ML estimates (not calculations):

Formula	Symmetry	Functional	R_min at the reflectivity dip [%]
La3Te5	P6_3/mcm	ML-r2SCAN+rVV10	28
Tm4Rh7P6	Im-3m	ML-r²SCAN	43
Sc7Rh2Bi2	Imm2	ML-r²SCAN	40
La2YAgAu2In3	Amm2	ML-r²SCAN	50
Ag2Au5Al	I4/mmm	ML-r²SCAN	51
Sc3AgAl	Cmcm	ML-r²SCAN	43
LuGa2Ni5GeB2C	R-3m	ML-r²SCAN	43
LaMgCo2Ga2	Imm2	ML-r²SCAN	48